Cs2Y2CrFe3SbO13 in #186 | ML-r2SCAN+U | energy of the lowest non-ferromagnetic order relative to the ferromagnetic state -150 meV per magnetic atom